Approximate values from a learned model for possibly hypothetical materials (not simulated directly):

compound  symmetry  system  method  remark  result
Tl2SeS  #69  (010) facet  ML-DFT (r2SCAN)  -  WF 4.4 eV
amorphous WO3-SnO2-Ga2O3-GeO2 (31 mol% SnO2, 21.8 mol% GeO2 and 14.9 mol% Ga2O3, balance WO3)  -  -  ML-r2SCAN+rVV10  a learned potential made the glass  energy of formation ΔEf -1.9 eV atom⁻¹
amorphous Se63Sb22Ge11In4  -  -  ML-r2SCAN+rVV10  a learned potential made the glass  energy of formation ΔEf -0.2 eV atom⁻¹
In0.5Al0.1875Ga0.3125As/In0.0625Al0.9375Sb interface on GaSb(001)  -  -  ML-HSE06+SOC  this method failed a lab check  conduction-band edge of In0.0625Al0.9375Sb above that of In0.5Al0.1875Ga0.3125As 1.1 eV
single-layer platinum diselenide supported on Nb2CS2  -  -  ML-r2SCAN+rVV10 with HSE06 band edges  this method failed a lab check  Schottky barrier to the conduction band 1.4 eV
BaBe(SeO3)2  #62  (100) facet, from the bulk band edges  ML-r2SCAN+U  -  valence band maximum below the vacuum level 6.2 eV
amorphous P25Ge10Se65  -  -  ML-r2SCAN+rVV10  a learned potential made the glass  mass per unit volume 3.8 g cm⁻³
In0.125Al0.875As0.375Sb0.625/Zn0.375Cd0.25Mg0.375Se on GaSb(001)  -  -  ML-HSE06+SOC  this method failed a lab check  conduction-band edge of Zn0.375Cd0.25Mg0.375Se above that of In0.125Al0.875As0.375Sb0.625 -0.6 eV
palladium manganese sulfide PdMnS3  #148  -  ML-hybrid DFT (HSE06)  -  estimated bandgap energy 0.0 eV
hafnium metal  #194  Te at infinite dilution  ML-DFT (r2SCAN)  -  E_sol relative to the pure solute element -0.3 eV
interface between CuGa2 and cadmium sulfide (10-10)  -  -  ML-DFT (r2SCAN)  -  interface energy E_int 0.5 J/m²
Tl20V3Ga9Te36O12  #230  -  ML-r2SCAN+U  -  E_form -0.6 eV atom⁻¹
Na4Cu3Sb4PtRh4  #129  -  ML-DFT-PBEsol  -  K0 80 GPa
intermetallic Hf2RhCu  #123  -  ML-DFT (r2SCAN)  -  K0 163 GPa
La2HfTa3GaO14  #5  -  ML-DFT (r2SCAN)  without LO-TO splitting  highest phonon wavenumber at q = 0 (without LO–TO splitting) 859 cm-1
single-layer lead iodide supported on iron (110)  -  -  ML-r2SCAN+rVV10  -  Wad (unrelaxed) 1.3 J/m²
hexagonal close-packed osmium  -  Sn at infinite dilution  ML-DFT (r2SCAN)  -  E_sol relative to the pure solute element 2.2 eV
calcium manganese indium selenide CaMnIn4Se8  #82  -  ML-DFT (r2SCAN)  -  K0 27 GPa
Sb2(SeO4)3  #14  C_O center  ML-r2SCAN with HSE06 band edges  further charges may be stable  ε(−/0) − Ev 2.8 eV
single-layer hafnium diselenide supported on molybdenum disilicide (110)  -  -  ML-r2SCAN+rVV10 with HSE06 band edges  this method failed a lab check  Schottky barrier to the conduction band 0.2 eV
aluminum antimonide/GaAs0.9375P0.0625 interface on InAs(001)  -  -  ML-HSE06+SOC  this method failed a lab check  valence-band edge of AlSb above that of GaAs0.9375P0.0625 -0.1 eV
amorphous TiO2-SiO2-Nb2O5-Al2O3 (25.9 mol% SiO2, 13 mol% Nb2O5 and 10.5 mol% Al2O3, balance TiO2)  -  -  ML-r2SCAN+rVV10  a learned potential made the glass  modulus of elasticity 93 GPa
LaAg13Al12O26  P-1  -  ML-DFT (r2SCAN)  -  estimated bandgap energy 1.6 eV
amorphous Bi40Si31N29 oxynitride with 21% N  -  -  ML-r2SCAN+rVV10  a learned potential made the glass  modulus of elasticity 70 GPa